These calculated values have been blurred a little, so none is exact

With approximate HSE06, we obtain for beryllium in place of one gallium atom next to a missing indium atom in In0.5Ga0.5As, with In and Ga in alternate (001) planes (the real alloy is mostly random) (remark: Be_Ga–v_In(-3) can rearrange into a lower defect; Be_Ga–v_In can rearrange into a lower defect; at or just beyond a band edge in HSE06) a depth of the -2/-3 level below the CBM of -0.31 eV.
Calculations on Ga in place of one Si atom paired with Mg on the Si site in α-quartz SiO2 with approximate HSE06 (remark: Ga_Si–Mg_Si(-3) may not be converged) yield a transition level above valence band (-2/-3) of 4.92 eV.
Calculations on interstitially diffusing Sb [-1] in HfZrO4 (Pc) (ordered ferroelectric) with approximate r2SCAN (remark: In r2SCAN a form with the displaced host atom further from the guest, or the host further rearranged, lies up to 0.4 eV below the lowest compact form) yield a migration barrier (along [0 0 1]) of 1.25 eV.
Calculations on Cl occupying one Se site adjacent to the O_Se substitutional defect in 2H-WSe2 (P63/mmc) with approximate HSE06 yield a binding energy (positive if they attract) (Cl_Se(0) + O_Se(0) → Cl_Se–O_Se(0)) of 0.41 eV.
Calculations on N on Ge's site next to S on Ge's site in Ge-I with approximate HSE06 yield a binding energy of the neutral pair of 1.93 eV.
Calculations on the C-on-Si substitution and F at an interstitial site on neighbouring sites in 4H-SiC with approximate HSE06 (remark: the host may rearrange around C_Si–F_i(0); C_Si–F_i can rearrange into a lower defect) yield a binding energy, neutral complex from neutral partners of 0.83 eV.
With approximate HSE06, we obtain for a nearest-neighbor pair of a Mn_Ga substitution and B in place of one Ga atom in wurtzite GaN a CBM-referenced depth of ε(+2/+1) of 2.8 eV.
With approximate HSE06, we obtain for the V_Al-H_i pair in rhombohedral LaAlO3 (remark: the host may rearrange around v_Al–H_i(+2); the host may rearrange around v_Al–H_i(+1)) a transition level above valence band (+2/+1) of 0.79 eV.
With approximate r2SCAN, we obtain for S on interstitial sites [-2] in Si2N2O (Cmc21) (orthorhombic) a kinetic barrier to long-range diffusion (along [0 0 1]) of 0.82 eV.
Calculations on P on C's site next to Sn on C's site in C (Fd-3m) with approximate HSE06 yield a neutral binding energy of -2.37 eV.
Calculations on C on O's site next to Ge on In's site in bixbyite In2O3 (Ia-3) with approximate HSE06 yield a binding energy (positive if they attract) (between neutral defects) of 1.36 eV.
Calculations on a vacant O site in monoclinic ZrO2 with approximate HSE06 yield a transition level above valence band (0/-1) of 4.43 eV.
With approximate HSE06, we obtain for interstitial C in charge state +4 in ZrSiO4 (zircon-type) a migration barrier (along [0 0 1]) of 2.27 eV.
Calculations on Al on Hf's site next to N on O's site in monoclinic HfO2 with approximate HSE06 yield a binding energy (positive if they attract) (Al_Hf(-1) + N_O(+4) → Al_Hf–N_O(+3)) of 3.76 eV.
Calculations on a complex of a Ca atom occupying an Al site and S on the N site in 2H-AlN with approximate HSE06 yield a neutral-state association energy of 4.6 eV.
Calculations on a complex of a boron atom occupying a silicon site and interstitial copper in Si-I with approximate HSE06 yield a binding energy with the Fermi level at mid-gap of 0.28 eV.
Calculations on interstitial Sn atoms [+2] in Si3N4 (β-phase) with approximate r2SCAN yield a migration barrier (along [0 0 1]) of 0.08 eV.
Calculations on diffusing Sb interstitials in charge state +3 in HfSiO4 (I41/amd) (zircon-type) with approximate HSE06 yield a rate-limiting migration barrier (along [0 0 1]) of 2.22 eV.
With approximate HSE06, we obtain for an Al vacancy paired with interstitial H in θ-Al2O3 a defect-pair binding energy for v_Al(-2) + H_i(+1) → v_Al–H_i(-1) of 2.48 eV.
With approximate r2SCAN, we obtain for the 0 state of S(i) in wurtzite ZnO a migration barrier (in all three dimensions) of 0.68 eV.
Calculations on interstitial H with charge +1 in GaP (F-43m) (zinc-blende) with approximate HSE06 yield a migration barrier (in all three dimensions) of 1.28 eV.
Calculations on the 0 state of mobile interstitial Ge in Sc2O3 (Ia-3) (bixbyite) with approximate r2SCAN yield a migration barrier (in all three dimensions) of 1.12 eV.
With approximate HSE06, we obtain for Hf on Ga's site next to a vacancy of O in β-Ga2O3 a complex binding energy with E_F at the conduction band's bottom of -0.6 eV.
Calculations on a single Ga atom replacing Mg directly beside Ga on the Mg sublattice in rock-salt MgO with approximate HSE06 yield a thermodynamic 0/-2 level above the valence band of 6.05 eV.